Estimates from a network trained on simulations for real and hypothetical materials (not calculations):

amorphous Tm0.5Zn0.5O0.91N0.23 on 4H-SiC
functional: ML-r2SCAN with hybrid band edges
remark: a learned potential made the glass; this method failed a lab check; 4f levels left out
conduction band offset ΔEc (positive if lower in 4H-SiC): -0.93 eV

interface between a-Ta₀.₆Y₀.₄O₂.₁ and 1L-MoSe₂
functional: ML-r2SCAN with hybrid band edges
remark: a learned potential made the glass; this method failed a lab check
conduction band offset ΔEc (positive if lower in MoSe₂): 1.49 eV

interface between a-Si₀.₉Mg₀.₁O₁.₉ and 1L-MoSe₂
functional: ML-r2SCAN with hybrid band edges
remark: a learned potential made the glass; this method failed a lab check
conduction band offset ΔEc (positive if lower in MoSe₂): 2.47 eV

interface between a-Pr₀.₉Ge₀.₁O₁.₅₅ and GaN
functional: ML-r2SCAN with hybrid band edges
remark: a learned potential made the glass; this method failed a lab check; 4f levels left out
conduction band offset ΔEc (positive if lower in GaN): 1.54 eV

interface between a-Si₀.₈Ba₀.₂O₁.₈ and 1L-WS₂
functional: ML-r2SCAN with hybrid band edges
remark: a learned potential made the glass; this method failed a lab check
conduction band offset ΔEc (positive if lower in WS₂): 2.55 eV

interface between a-Ti₀.₉Ta₀.₁O₂.₀₅ and 1L-WS₂
functional: ML-r2SCAN with hybrid band edges
remark: a learned potential made the glass; this method failed a lab check
conduction band offset ΔEc (positive if lower in WS₂): 0.04 eV

interface between a-ScO₁.₀₉N₀.₂₇ and 4H-SiC
functional: ML-r2SCAN with hybrid band edges
remark: a learned potential made the glass; this method failed a lab check
conduction band offset ΔEc (positive if lower in 4H-SiC): 0.17 eV

interface between a-Al₀.₉Ba₀.₁O₁.₄₅ and Si
functional: ML-r2SCAN with hybrid band edges
remark: a learned potential made the glass; this method failed a lab check
conduction band offset ΔEc (positive if lower in Si): 1.61 eV

interface between a-Sc₀.₈Al₀.₂O₁.₅ and 1L-WSe₂
functional: ML-r2SCAN with hybrid band edges
remark: a learned potential made the glass; this method failed a lab check
conduction band offset ΔEc (positive if lower in WSe₂): 2.01 eV

interface between a-Nb₀.₉Ti₀.₁O₂.₄₅ and GaSb
functional: ML-r2SCAN with hybrid band edges
remark: a learned potential made the glass; this method failed a lab check
conduction band offset ΔEc (positive if lower in GaSb): 0.69 eV

interface between a-Nb₀.₇Zr₀.₃Se₂.₀₁Sc₀.₂₂ and GaN
functional: ML-r2SCAN with hybrid band edges
remark: a learned potential made the glass; this method failed a lab check
conduction band offset ΔEc (positive if lower in GaN): 0.74 eV

interface between a-Zr₀.₆Er₀.₄O₁.₈ and 1L-WS₂
functional: ML-r2SCAN with hybrid band edges
remark: a learned potential made the glass; this method failed a lab check; 4f levels left out
conduction band offset ΔEc (positive if lower in WS₂): 2.23 eV